According to ML-r2SCAN+rVV10, In5 Se8 Tl3 (space group P422) (temperature: 300) has an average LTC at 300 K excluding isotope scattering, from r2SCAN Boltzmann transport calculations of 0.47 W m⁻¹ K⁻¹.
According to ML-r2SCAN+U+rVV10, Cl6 K1 Pb1 V1 (space group P312) (for T = 300 K) has a κ_lat without phonon-isotope scattering of 0.67 W m⁻¹ K⁻¹.